Crystal	Method	Remark	Electron barrier height [eV]
hexagonal copper(II) sulfide (0001)/fergusonite gadolinium niobate (22-1), coincidence cell 3	ML-r2SCAN+rVV10 with HSE06 band edges	this method failed a lab check; 4f levels left out	1.2
C2/m NbAs2(001) on Fm-3m SrS(100)	ML-r2SCAN+rVV10 with HSE06 band edges	this method failed a lab check	0.8
tetragonal MnGa(001)/orthorhombic Sr2SnS4(100)	ML-r2SCAN+rVV10 with HSE06 band edges	this method failed a lab check	0.9
Fm-3m Pt(111) on Fm-3m MgO(100)	ML-r2SCAN+rVV10 with HSE06 band edges	this method failed a lab check	4.3
pyrite cobalt disulfide (100)/trigonal BaMg2P2(0001)	ML-r2SCAN+rVV10 with HSE06 band edges	this method failed a lab check	1.1
bcc niobium(110)/cubic zinc gallate (100)	ML-r2SCAN+rVV10 with HSE06 band edges	this method failed a lab check	0.4
orthorhombic nickel monosilicide (011)/orthorhombic SrCaGe(100)	ML-r2SCAN+rVV10 with HSE06 band edges	this method failed a lab check	0.4
hexagonal cobalt(0001)/rhombohedral iron borate (0001)	ML-r2SCAN+rVV10 with HSE06 band edges	this method failed a lab check	1.1
hexagonal LaCu2(10-11)/cubic ruthenium monosilicide (110)	ML-r2SCAN+rVV10 with HSE06 band edges	this method failed a lab check	0.5
bcc potassium(110)/cubic rubidium sulfide (111)	ML-r2SCAN+rVV10 with HSE06 band edges	this method failed a lab check	0.3
C15 NdMg2(111)/wurtzite-stannite Cu2MgSiSe4(110)	ML-r2SCAN+rVV10 with HSE06 band edges	this method failed a lab check; 4f levels left out	0.6
R-3m As(0001) on F-43m ScPtSb(110)	ML-r2SCAN+rVV10 with HSE06 band edges	this method failed a lab check	0.8
CsCl-type thorium monotelluride (110)/tetragonal zinc fluoride (101)	ML-r2SCAN+rVV10 with HSE06 band edges	this method failed a lab check	0.6
hexagonal magnesium(0001)/cubic rubidium hexachloroplatinate (111)	ML-r2SCAN+rVV10 with HSE06 band edges	this method failed a lab check	0.6
CsCl-type TbZn(100)/β-YSF(0001)	ML-r2SCAN+rVV10 with HSE06 band edges	this method failed a lab check; 4f levels left out	0.2
Fm-3m InTe(110) on Cmcm YBO3(100)	ML-r2SCAN+rVV10 with HSE06 band edges	this method failed a lab check	3.4
Fm-3m TbAs(100) on P-3m1 BaMg2As2(0001)	ML-r2SCAN+rVV10 with HSE06 band edges	this method failed a lab check; 4f levels left out	0.9
Im-3m Na(110) on Pa-3 PtP2(100)	ML-r2SCAN+rVV10 with HSE06 band edges	this method failed a lab check	1.1
C2/m Nb2Se(100) on Fm-3m CaS(100)	ML-r2SCAN+rVV10 with HSE06 band edges	this method failed a lab check	0.9
antiperovskite Ti3AlN(100)/cubic calcium sulfide (100)	ML-r2SCAN+rVV10 with HSE06 band edges	this method failed a lab check	0.4
rhombohedral antimony(0001)/monoclinic SrGa4O7(110)	ML-r2SCAN+rVV10 with HSE06 band edges	this method failed a lab check	1.2
hexagonal zirconium(10-11)/monoclinic ScAl3N4(010) [wurtzite (11-20)]	ML-r2SCAN+rVV10 with HSE06 band edges	this method failed a lab check	2.0
fcc silver(111)/monoclinic Cu2SiS3(010)	ML-r2SCAN+rVV10 with HSE06 band edges	this method failed a lab check	1.5
Fd-3m HfMo2(110) on R-3m Sb2Te2Se(0001)	ML-r2SCAN+rVV10 with HSE06 band edges	this method failed a lab check	-0.1
cubic calcium(111)/tetragonal silver hexafluorotantalate (001)	ML-r2SCAN+rVV10 with HSE06 band edges	this method failed a lab check	0.7
hexagonal nickel antimonide (10-11)/rhombohedral bismuth selenide (0001)	ML-r2SCAN+rVV10 with HSE06 band edges	this method failed a lab check	-0.7
WC-type molybdenum phosphide (10-10)/orthorhombic indium monosulfide (101)	ML-r2SCAN+rVV10 with HSE06 band edges	this method failed a lab check	0.7
cubic ScPd3(110)/Sb2O2S(101) [I4/mmm]	ML-r2SCAN+rVV10 with HSE06 band edges	this method failed a lab check	0.0
I4/m Ti5Te4(110) on F-43m ZnS(111)B, fit 3	ML-r2SCAN+rVV10 with HSE06 band edges	this method failed a lab check	1.3
I4/mmm WSi2(101) on F-43m SiC(110)	ML-r2SCAN+rVV10 with HSE06 band edges	this method failed a lab check	0.5
Cmcm YGe3(010) on P63mc MgTe(11-20)	ML-r2SCAN+rVV10 with HSE06 band edges	this method failed a lab check	1.1
cubic trivanadium silicide (110)/tetragonal cadmium silicon arsenide (110)	ML-r2SCAN+rVV10 with HSE06 band edges	this method failed a lab check	0.7